In place of calculations or measurements, all entries below give a machine-learned model's estimate of what the named method would yield. Some random noise has been added.

Density functional theory with ML-r2SCAN puts the interface segregation energy for a substitutional Mg atom at the interface of Si(111) with an overlayer of Yb3Ge5 (remark: an idealized interface) at -1.9 eV.
In the ML-r2SCAN description of Li at an interstitial site at the interface of amorphous Al0.5Ca0.5O0.91N0.23 on Si3Ge(001) (remark: an idealized interface; a learned potential made the glass), the segregation energy (negative when the best interface site is more stable than a site inside the semiconductor) is -1.3 eV.
The entry for a single Fe interstitial at the interface of amorphous Y0.8Sr0.2O1.4 on Si(001) (remark: an idealized interface; a learned potential made the glass) records the ML-r2SCAN segregation energy per atom (most stable interface position minus a position inside the semiconductor) as -0.2 eV.
The ML-r2SCAN data give the segregation energy per dopant atom for a substitutional Zn atom at the interface that Si(001) forms with BaGe6 (remark: an idealized interface) as -2.13 eV.
If you need the interface segregation energy for the Ag_i defect at the interface of CoAl (CsCl type) on Si(001) (remark: an idealized interface), ML-r2SCAN gives -2.25 eV.
With exchange and correlation described by ML-r2SCAN, the bulk-to-interface segregation energy for the Cu_i defect located at the Ge(001)/Ti5Si3 boundary (remark: an idealized interface) is about -2.3 eV.
Note that the ML-r2SCAN best-site segregation energy (interface minus semiconductor interior) for Se on the Si sublattice at the boundary between Si(110) and a film of GdSi2 (remark: an idealized interface) is about -3.5 eV.
In the ML-r2SCAN description of Al substituting for Si placed at the Nb4N5-on-Si(001) interface (remark: an idealized interface), the best-site segregation energy (interface minus semiconductor interior) is -1.3 eV.
